# ML estimates for known or invented materials

* Nd8Mn4B3N9 (space group P-1, No. 2): ML-r2SCAN m*_pol (electron) 1.14 m_e
* AgGa2AsSe2 (space group P1, No. 1): ML-r²SCAN+rVV10 and r²SCAN m*_pol (electron) 0.077 m_e
* Hg2SnGeTe4 (space group I-4, No. 82): ML-r2SCAN m*_pol (electron) 0.202 m_e
* Mg2ZnO3 (space group C2/m, No. 12): ML-r²SCAN+rVV10 and r²SCAN m*_pol (electron) 0.45 m_e